Estimated by a model fitted to DFT

Pa-3 CuS2(100) on Fm-3m Al(100) / ML-predicted r2SCAN+rVV10 / work of separation: 1.67 J/m²
film of Rh(001) on MoN(10−10) (δ-MoN structure) / ML-predicted r2SCAN+rVV10 (remark: this method has passed no lab check, and failed one on pairs that react) / work of separation: 3.79 J/m²
film of tetragonal Ta4N5(001) on CsCl-type LiTl(100) / ML-predicted r2SCAN+rVV10 / work of separation: 1.77 J/m²
film of CsCl-type SmRh(110) on rhombohedral As(0001) / ML-predicted r2SCAN+rVV10 / work of separation: 1.73 J/m²
P63/mmc AlTi4N3(0001) on Cmcm CaAg(111) / ML-predicted r2SCAN+rVV10 / work of separation: 2.36 J/m²
film of Mg(0001) on B-terminated W2B(001) (CuAl2 structure) / ML-predicted r2SCAN+rVV10 (remark: this method has passed no lab check, and failed one on pairs that react) / work of separation: 2.4 J/m²
film of orthorhombic Ca2Ge(001) on tetragonal BaS3(001) / ML-predicted r2SCAN+rVV10 / work of separation: 1.75 J/m²
film of cubic MgAg(110) on orthorhombic Ag2GeS3(100) / ML-predicted r2SCAN+rVV10 (remark: this method failed a lab check: work of separation) / work of separation: 1.02 J/m²
film of pyrite-type PtAs2(100) on cubic KCl(100) / ML-predicted r2SCAN+rVV10 / work of separation: 0.24 J/m²
film of orthorhombic Sr2Nb2O7(010) on cubic Ge(100) / ML-predicted r2SCAN+rVV10 / work of separation: 0.41 J/m²
film of rhombohedral CdCN2(01-12) on tetragonal BiOF(001) / ML-predicted r2SCAN+rVV10 / work of separation: 0.49 J/m²
film of orthorhombic Sr2In2O5(100) on cubic SrF2(110) / ML-predicted r2SCAN+rVV10 / work of separation: 0.91 J/m²